Estimates, from a fitted model

Columns: ML-estimated fundamental gap [eV]; ML-estimated high-frequency dielectric constant; ML-estimated Debye temperature [K]; ML-estimated average atomic volume [Å³]; ML-estimated thermal conductivity [W/(m K)]
Mg0.3Fe0.7CO3 is 3.50, 3.10, 554, 9.82, 3.83
Al4O17Si4Tb2 is 7.36, 2.66, 578, 12.65, 3.08
Ga2CuAgSe4 is 1.66, 7.3, 228, 23.1, 1.55
holmium pentaphosphide [P2_1/m] is 0.71, 10.9, 373, 20.0, 4.58
La0.94Y0.06F3 is 8.64, 2.58, 356, 13.75, 2.87
BaCu2S4Si is 3.16, 5.6, 317, 20.9, 0.86
In12Cu2Hg3P12S5 is 0.97, 10.3, 243, 23.2, 2.22
Cs0.75Rb0.25Mn2P2 is 0.85, 7.7, 256, 23.8, 2.30